Surrogate-model predictions

## monoclinic hafnium dioxide [P2₁/c], beryllium–beryllium complex (BeHf–BeHf)
surrogate HSE06 results
remark: shallow levels aren't counted
transition level above valence band (-2/-4): 2.27 eV

## 4H-silicon carbide [P6₃mc], bismuth replacing silicon neighboring vanadium replacing silicon
ML-HSE06 results
remark: shallow levels aren't counted
transition level above valence band (0/-2): 2.76 eV